Estimates, from a fitted model

# ML-estimated bulk modulus [GPa]; ML-estimated enthalpy of formation ΔH_f [eV/atom]; ML-estimated Vickers hardness [GPa]; ML-estimated mean atomic volume [Å³]
Ag1 As12 Fe4 = 115 -0.19 7.3 16.8
Ag3 Cl7 Pb1 = 26.9 -0.75 0.50 25
Ba1 Mg1 O6 Si2 = 80 -3.32 7.1 13.1
YNiC1.3N0.7 = 157 -0.70 10.2 12.4
LaHgSn = 58 -0.67 1.73 28
samarium orthoantimonate (SmSbO₄) = 157 -2.66 7.0 13.2
Ca3 Fe4 O9 = 139 -2.37 6.3 11.9
Al2YbMoO6 = 199 -3.12 15.6 10.2
O4 S1 Sr2 = 63 -2.71 3.53 15.2
Au4 La3 Os4 P12 = 128 -0.65 6.0 18.3
Cd6 Co1 Nb3 = 110 0.03 3.70 18.7
sulfur monoxide (SO) = 9.1 -0.85 1.62 19.5
SiB₀.₀₁₅C₀.₈₆₇N₀.₁₅ = 203 -0.43 26.0 10.6
Mo2 O7 Sc2 = 188 -2.85 11.2 11.2
CdTa = 126 0.13 2.20 18.9
Au2 O9 Pr4 = 131 -2.62 7.1 14.9
Te2SiH4O10 = 53 -1.45 3.87 10.4
Cd3 S8 Sb2 = 31.3 -0.45 1.63 24
Mn1 N2 O2 = 38.7 -0.66 2.24 12.9
Se0.4Ga0.6 = 42.3 -0.53 2.35 23
AgCoN [Fm-3m] = 134 0.24 3.62 12.2
Ba0.44Cd0.56FeO2 = 99 -1.80 5.0 13.9
SrMnSi2O6 = 93 -3.07 6.3 12.3
AlFe2C = 180 -0.17 7.8 10.5